A fitted model's guesses for possibly hypothetical materials (not calculations).

formula, space group, theory, remark, result
tetragonal Ge1 Nb1 O16 Ti1 Y1 Zr4, P-42m, ML-DFT (r2SCAN), -, predicted bandgap energy 3.63 eV
KTaO3/SrHfO3 on La0.5Y0.5ScO3(001), -, an ML model of a dielectric-dependent hybrid+SOC, this method failed a lab check, VBM of KTaO3 relative to SrHfO3 0.29 eV
Ca0.5Pb0.5SnO3/SrTiO3 heterojunction on a (001) Ba0.5Sr0.5Zr0.25Ge0.75O3 substrate, -, an ML model of a dielectric-dependent hybrid+SOC, this method failed a lab check, CBM of SrTiO3 relative to Ca0.5Pb0.5SnO3 -0.56 eV
monoclinic S1 Te2 Tl2, P21/c, ML-r2SCAN+rVV10, -, predicted bandgap energy 0.66 eV